Estimates, from a fitted model

Columns: ML-estimated bulk modulus K [GPa]; ML-estimated enthalpy of formation [eV atom⁻¹]; ML-estimated fusion temperature [K]; ML-estimated room-temperature thermal conductivity [W/(cm K)]; ML-estimated average atomic volume [Å³]
Cr1 P1 Rh1: 180 -0.66 1670 0.054 13.2
Ir₀.₉Pb₀.₁: 300 0.03 2282 0.275 14.9
LiSc₀.₉₉Cr₀.₀₁SiO₄: 130 -3.33 1836 0.051 10.6
Nb5 P2 S14 Sn2: 56 -0.91 1302 0.0146 20
B1 Fe8 Gd3 (P6₃/mmc): 120 -0.16 1495 0.087 15.0
Cr2 Ge1 O4: 130 -2.06 1740 0.0361 11.1
Be0.15Zn0.85Se: 69 -0.88 1625 0.0466 22
HPt: 210 0.09 1032 0.452 8.8